Surrogate-model predictions

We ran ML-estimated r²SCAN+rVV10 on the Pm-3m ScRh3 (110)/Pm-3m KMgF3 (100) interface (remark: this method failed a lab check: work of separation) and found that its interfacial work of separation is 0.95 J/m². We ran ML-estimated r²SCAN+rVV10 on the Ccce AuSn4 (001)/I4/mmm WSi2 (101) interface and found that its interfacial work of separation is 1.46 J/m². We ran ML-estimated r²SCAN+rVV10 on Fm-3m LaS(100) on Pna21 CdP2(100) (remark: this method failed a lab check: work of separation) and found that its interfacial work of separation is 0.81 J/m². When Pm-3n V3Sb(110) on Fd-3m YNi2(110) is calculated with ML-estimated r²SCAN+rVV10, the interfacial work of separation is 4.43 J/m². When the P6/mmm MgB2 (10-11)/I4/mmm WSi2 (110) interface is calculated with ML-estimated r²SCAN+rVV10, the interfacial work of separation is 2.97 J/m². When the Pm-3m LiTl (100)/P63/mmc Hf2S (10-12) interface is calculated with ML-estimated r²SCAN+rVV10, the interfacial work of separation is 2.38 J/m². When the P-6m2 WC (11-20)/Pm-3m LaSn3 (100) interface is calculated with ML-estimated r²SCAN+rVV10, the interfacial work of separation is 2.97 J/m². We ran ML-estimated r²SCAN+rVV10 on the Pm-3n Nb3Au (110)/I4/mmm MoSi2 (101) interface and found that its interfacial work of separation is 4.46 J/m². We ran ML-estimated r²SCAN+rVV10 on PbF2 (110) covered by Na (110) (remark: this method failed a lab check: a work of adhesion's change between two substrates) and found that its interfacial work of separation is 0.6 J/m². When the P4/mmm MnPt (110)/Fm-3m Rh (111) interface is calculated with ML-estimated r²SCAN+rVV10, the interfacial work of separation is 4.47 J/m². When the P-6m2 LiPd (0001)/P21/m Nb2Se3 (10-1) interface is calculated with ML-estimated r²SCAN+rVV10, the interfacial work of separation is 1.74 J/m². When the Cmcm ZrSi2 (001)/P21/m HfSe3 (001) interface is calculated with ML-estimated r²SCAN+rVV10 (remark: this method failed a lab check: work of separation), the interfacial work of separation is 0.83 J/m².